Surrogate-model predictions

ML-estimated r²SCAN+rVV10 predicts that the TaVO5(101)/BaSiO3(001) interface has an interfacial work of separation of 0.4 J m⁻².

ML-estimated r²SCAN+rVV10 predicts that the HfS2(0001)/KLaO2(0001) interface has an interfacial work of separation of 0.4 J m⁻².

ML-estimated r²SCAN+rVV10 predicts that Fm-3m NiSi2(110) on Fm-3m Mg2Sn(110) (remark: this method failed a lab check: work of separation) has an interfacial work of separation of 1.4 J m⁻².

ML-estimated r²SCAN+rVV10 predicts that Fd-3m NdMg2(100) on Pbam PbZrO3(001) (remark: this method failed a lab check: work of separation) has an interfacial work of separation of 2.1 J m⁻².